Task: estimate the ML-r2SCAN+rVV10 result for Pnma CaTiO₃(010) with a Pm3̄m ScAl₃(110) overlayer, coincidence cell 4 (remark: this method failed a lab check).
Answer: W_sep 1.9 J/m²

Task: estimate the ML-r2SCAN+rVV10 result for bilayer WTe3 (remark: this method failed a lab check).
Answer: work of separation W_sep 0.37 J/m²

Q: What does ML-r2SCAN+rVV10 give for monolayer α-In2Se3 (octahedral In down) on Mg(10-10)?
A: The Wad (unrelaxed) is 2.4 J/m².

Task: estimate the ML-r2SCAN+rVV10 with HSE06 band edges result for I4/mmm Sr2ZnN2(001) on Pnma GeSe(001).
Answer: valence band offset Ev(Sr₂ZnN₂) − Ev(GeSe) 0.1 eV

Q: What does ML-r2SCAN give for NaYS₂ (sodium yttrium sulfide) [R3̄m, rhombohedral]?
A: The heat of formation is -2.2 eV/atom.

Q: What does ML-r2SCAN give for Sr3Gd3NbSi2O14 [P321] (remark: without LO-TO splitting)?
A: The highest Γ-point phonon frequency is 972 cm-1.

Q: What does ML-r2SCAN give for the Ir_O–O_Ir double antisite in Ca1 Ir1 O6 Pt1 [P3̄1c, trigonal] (charge: 0)?
A: The energy required to interchange two atoms on nearby lattice sites is 5.8 eV.

Task: estimate the ML-HSE06 with spin–orbit coupling result for the ZnₓCd₁₋ₓSe (x = 0.6875)/Zn₀.₇₅Cd₀.₁₈₇₅Mg₀.₀₆₂₅S₀.₃₇₅Se₀.₆₂₅ interface, strained to Si₀.₇₅Ge₀.₂₅ (001) (remark: this method failed a lab check).
Answer: valence band offset Ev(Zn₀.₆₈₇₅Cd₀.₃₁₂₅Se) − Ev(Zn₀.₇₅Cd₀.₁₈₇₅Mg₀.₀₆₂₅S₀.₃₇₅Se₀.₆₂₅) 0.3 eV

Q: What does ML-r2SCAN+U give for As1 Fe1 O6 Zn2 [R3, rhombohedral]?
A: The incompressibility is 192 GPa.

Task: estimate the ML-r2SCAN result for CoBr2·2H2O [C2/m].
Answer: static k value 7

Q: What does ML-r2SCAN give for SrCa2MgCo4 [R-3m]?
A: The predicted E_gap is 0.0 eV.

Q: What does ML-r2SCAN give for the (100) surface of Ta3Nb2Al [Cmmm]?
A: The surface energy is 2.4 J/m².

Q: What does ML-DD-r2SCANH with spin-orbit coupling give for Cd1 Cu2 Si1 Te4 [I4̄, tetragonal]?
A: The predicted E_gap is 1.2 eV.

Q: What does ML-HSE06 give for Mg2 Nb3 Nd1 O5 Te10 [P2/m, monoclinic]?
A: The heat of formation is -1.5 eV/atom.

Q: What does ML-HSE06 give for Br on Ca's site in CaPb2O2Br2 [Pnma] (remark: further charges may be stable)?
A: The (+/0) defect level above the top of the valence band is 1.2 eV.

Q: What does ML-r2SCAN give for (Gd,Mg)Ox-inserted amorphous SiO₂/HfO₂ (inserted cations: 75% Gd, 25% Mg) (remark: a learned potential made the glass; this method failed a lab check; the HfO2 is largely crystalline)?
A: The change in threshold voltage is -0.44 V.

Q: What does ML-r2SCAN give for SiRu4Sn3 [I4/mmm]?
A: The incompressibility is 206 GPa.

Q: What does ML-r2SCAN+rVV10 give for Ag1 In1 Mg2 Te4 [Pmn2₁, orthorhombic]?
A: The heat of formation is -0.7 eV/atom.

Task: estimate the ML-r2SCAN result for Gd2IrO6 [P212121] (remark: without LO-TO splitting).
Answer: highest Γ-point phonon frequency 750 cm-1

Task: estimate the ML-r2SCAN result for Ac3Mn6Si4Ni12Sn8 [Pc].
Answer: incompressibility 105 GPa

Q: What does ML-r2SCAN+rVV10 give for As8 Br9 Cd4 Cs15 [C2/m, monoclinic]?
A: The incompressibility is 16 GPa.

Task: estimate the ML-HSE06 result for F6 Hf1 K3 Nb1 O3 [I4mm, tetragonal].
Answer: predicted E_gap 4.4 eV

Q: What does ML-r2SCAN give for a (100) slab of Nb1 O25 Ta9 [I4̄, tetragonal] (from the bulk band edges)?
A: The VBM depth below vacuum is 7.6 eV.

Task: estimate the ML-r2SCAN with HSE06 band edges result for CaAu5 on c-BN(110) (remark: this method failed a lab check).
Answer: barrier height ΦBn 2.1 eV

Q: What does ML-r2SCAN with HSE06's shift give for amorphous 63.9SnO₂·29.9Nb₂O₅·6.1In₂O₃ (remark: a learned potential made the glass; this method failed a lab check)?
A: The predicted E_Tauc is 3.8 eV.

Q: What does ML-r2SCAN give for O24 Se7 Sr8 Te1 [P4/nmm, tetragonal]?
A: The optical dielectric constant is 3.5.

Q: What does ML-r2SCAN+rVV10 give for amorphous 75ZnO·25GeO₂ (remark: a learned potential made the glass)?
A: The Young's modulus is 83 GPa.

Q: What does ML-r2SCAN give for Ge4 Ir20 Lu1 Sm1 [C2/c, monoclinic]?
A: The shear modulus is 118 GPa.

Q: What does ML-r2SCAN give for Ir1 Rh5 V6 [C2/m, monoclinic]?
A: The free-carrier plasma frequency is 3.3 eV.

Task: estimate the ML-r2SCAN+rVV10 with HSE06 band edges result for Cu(001) on KTaO3(110) (cubic perovskite structure).
Answer: barrier height ΦBn -0.4 eV

Q: What does ML-r2SCAN give for Ba2PaS3N [Immm]?
A: The hole effective mass mp* is 0.9 m₀.

Task: estimate the ML-r2SCAN+rVV10 result for amorphous 61SiO₂·25HfO₂·14MgO (remark: a learned potential made the glass).
Answer: mass density ρm 4.1 g/cm3